Estimates for ideal, clean interfaces

At the ML-estimated r2SCAN+rVV10 level, Ni (111) on Ta-terminated Ta2N (0001) (remark: this method has passed no lab check, and failed one on pairs that react) shows a work of separation of 5.6 J/m².

At the ML-estimated r2SCAN+rVV10 level, Co (0001) on LiTaO3 (11−20) (remark: this method failed a lab check: a work of adhesion's change between two substrates) shows a work of separation of 1.6 J/m².

At the ML-estimated r2SCAN+rVV10 level, NbSi2 (0001) covered by YB4 (100) shows a work of separation of 2.6 J/m².

At the ML-estimated r2SCAN+rVV10 level, P-421c Pd4Se(100) on P-4m2 Si3Ge(110) [diamond structure (100)] (remark: this method failed a lab check: work of separation) shows a work of separation of 3.9 J/m².

According to ML-estimated r2SCAN+rVV10, MgAl2C2 (0001) covered by trigonal La2O3 (0001) has a work of separation of 1 J/m².

According to ML-estimated r2SCAN+rVV10, ScF3 (110) covered by BaZrO3 (110) has a work of separation of 2.4 J/m².

According to ML-estimated r2SCAN+rVV10, KDyS2 (10-14) covered by RbIO3 (11-20) has a work of separation of 0.5 J/m².

According to ML-estimated r2SCAN+rVV10, R3m NiS(11-20) on R-3m SrCN2(01-12) (remark: this method failed a lab check: work of separation) has a work of separation of 0.8 J/m².

According to ML-estimated r2SCAN+rVV10, P6/mmm TiB2(0001) on Pnma PtSi(101) has a work of separation of 4.7 J/m².

At the ML-estimated r2SCAN+rVV10 level, K3Bi (10-10) covered by HfS2 (0001) shows a work of separation of 0.5 J/m².

At the ML-estimated r2SCAN+rVV10 level, Co2Si (101) covered by Re (0001) shows a work of separation of 5.3 J/m².

According to ML-estimated r2SCAN+rVV10, R-3m NaHoS2(10-14) on P4/nmm PbClF(001) has a work of separation of 0.7 J/m².

According to ML-estimated r2SCAN+rVV10, tetragonal BaTiO3 (110) covered by BaGeF6 (01-12) has a work of separation of 0.8 J/m².

According to ML-estimated r2SCAN+rVV10, CuAlSe2 (110) covered by CuInS2 (110) has a work of separation of 1.3 J/m².